Estimated by a model fitted to DFT

* zinc-blende Si0.5Ge0.5, nearest-neighbor As(Si)–C(Ge) pair, modeled as an ordered alloy: surrogate HSE06 hybrid DFT binding energy Eb (As(Si) (q = +1) + C(Ge) (q = 0) + 2 e⁻ ⇌ (As(Si)–C(Ge)) (q = -1), > 0 is attractive) 0.34 eV